Estimated by a model fitted to DFT

Task: estimate the surrogate HSE result for a substitutional beryllium impurity at the hafnium site complexed with a substitutional beryllium impurity at the hafnium site (Be_Hf–Be_Hf) in baddeleyite-type HfO₂.
Answer: binding energy for Fermi energy at mid-gap (isolated defects minus complex) -0.43 eV